Surrogate-model predictions

crystal; theory; remark; work of separation [J/m²]
SrSnO3(001) (orthorhombic perovskite structure) with a TiN(001) overlayer; surrogate r2SCAN+rVV10; this method failed a lab check: a work of adhesion's change between two substrates; 2.12